Rough figures, taken from calculations and perturbed at random

gallium nitride GaN, interstitial H next to a Cd-for-Ga substitution / approximate HSE06 / pairing energy (neutral pair from neutral constituents, energy released on pairing) 3.92 eV
alpha-quartz SiO2 [P3_221, No. 154], interstitial H next to a Ga-for-Si substitution / approximate HSE06 / pairing energy (Ga_Si (q = -1) + H_i (q = +1) -> (Ga_Si–H_i) (q = 0), energy released on pairing) 2.02 eV
monoclinic HfO2, interstitial Li next to a La-for-Hf substitution / approximate HSE06 / pairing energy (La_Hf (q = -1) + Li_i (q = +1) -> (La_Hf–Li_i) (q = 0), energy released on pairing) 0.64 eV